Estimated by a model fitted to DFT

Calculations on the (P_O–Fe_i) defect complex in β-Ga2O3 (space group #12) with ML-HSE06 yield an association energy for P_O[1+] + Fe_i[1+] ⇌ (P_O–Fe_i)[2+] (positive = bound) of 0.2 eV. With ML-predicted HSE06, we obtain for Mn on Cu's site next to Si on Cu's site in Cu2O (space group Pn-3m) an association energy for Fermi energy at mid-gap (positive = bound) of -0.08 eV. Calculations on the (Sc_Hf–Y_Hf) defect complex in ordered Hf0.5Zr0.5O2 (space group #7) (ordered alloy phase) with estimated HSE06 yield an association energy for Fermi energy at the conduction band edge (positive = bound) of -0.15 eV. Calculations on the (Ag_Cd–N_i) defect complex in CdTe with surrogate HSE06 yield an association energy for Ag_Cd[1-] + N_i[0] ⇌ (Ag_Cd–N_i)[1-] (positive = bound) of 0.17 eV. Calculations on the (Cl_Se–Ni_i) defect complex in 2H-WSe2 with surrogate HSE06 yield an association energy for Cl_Se[1+] + Ni_i[0] ⇌ (Cl_Se–Ni_i)[1+] (positive = bound) of 0.05 eV. Calculations on the (In_Hf–N_i) defect complex in m-HfO2 with estimated HSE06 yield an association energy for In_Hf[1-] + N_i[3-] ⇌ (In_Hf–N_i)[4-] (positive = bound) of -0.42 eV. Calculations on the (K_i–Ni_i) defect complex in ZnO with surrogate HSE06 yield an association energy for K_i[1+] + Ni_i[0] ⇌ (K_i–Ni_i)[1+] (positive = bound) of 0.08 eV. With ML-estimated HSE06, we obtain for Ca on In's site next to Cd on Ga's site in InGaZnO4 (space group P2/m) (an ordered alloy) an association energy for neutral defects (positive = bound) of 0.21 eV. With surrogate HSE06, we obtain for Cl on N's site next to interstitial N in wurtzite GaN (space group P63mc) an association energy for Cl_N[2+] + N_i[1+] ⇌ (Cl_N–N_i)[3+] (positive = bound) of -2.45 eV. With ML-predicted HSE06, we obtain for the (Be_Al–Cr_i) defect complex in θ-Al2O3 an association energy for neutral defects (positive = bound) of 5.03 eV. Calculations on the (Ga_Ge–O_i) defect complex in zinc blende Si0.5Ge0.5 (space group #216) (ordered alloy phase) with surrogate HSE06 yield an association energy for Ga_Ge[1-] + O_i[0] ⇌ (Ga_Ge–O_i)[1-] (positive = bound) of 0.12 eV. With estimated HSE06, we obtain for the (Re_W–Zr_W) defect complex in 2H-WS2 an association energy for Re_W[1+] + Zr_W[1-] ⇌ (Re_W–Zr_W)[0] (positive = bound) of 0.63 eV. With ML-estimated HSE06, we obtain for the (Ga_Ge–Pd_Ge) defect complex in Ge an association energy for Ga_Ge[1-] + Pd_Ge[0] ⇌ (Ga_Ge–Pd_Ge)[1-] (positive = bound) of 0.26 eV. Calculations on Al on C's site next to O on C's site in 4H-SiC (space group P63mc) with surrogate HSE06 yield an association energy for Al_C[1-] + O_C[2+] ⇌ (Al_C–O_C)[1+] (positive = bound) of 1.58 eV. With ML-predicted HSE06, we obtain for the (P_In–F_i) defect complex in bixbyite In2O3 (space group #206) an association energy for Fermi level at the host's own trapped hole's level (positive = bound) of 0.1 eV. With estimated HSE06, we obtain for the (Nb_In–Na_i) defect complex in InP an association energy for Nb_In[1+] + Na_i[1+] ⇌ (Nb_In–Na_i)[2+] (positive = bound) of -0.23 eV.